Crystal & Space group & Functional & Resistivity at 300 K [μΩ cm] \\
\hline
TiPdPb & #62 & ML-DFT-PBEsol & 106 \\